Estimates, from a fitted model

# ML-estimated room-temperature thermal conductivity [W/(cm K)]; ML-estimated Debye temperature [K]; ML-estimated bulk modulus [GPa]; ML-estimated Young modulus [GPa]; ML-estimated shear modulus [gigapascals]
Rb$_{3}$NaAs$_{2}$Se$_{7}$: 0.0057, 150, 15, 19.8, 7.7
CrSnTe$_{3}$: 0.0120, 180, 33, 41.0, 16.6
GaAgB$_{4}$S$_{8}$: 0.0235, 300, 36, 51, 20.0
GaP$_{3}$: 0.058, 370, 66, 99, 39.7
Yb$_{3}$Cr$_{5}$O$_{12}$: 0.052, 510, 180, 220, 86
Pca21 Cl5O3Rb: 0.0097, 150, 10, 12.7, 4.86
Cs$_{3}$Bi$_{2}$I$_{6}$F$_{3}$: 0.00258, 120, 15, 19.3, 7.6
Se$_{6}$S$_{11}$Cl$_{2}$: 0.0121, 160, 12, 16.1, 6.3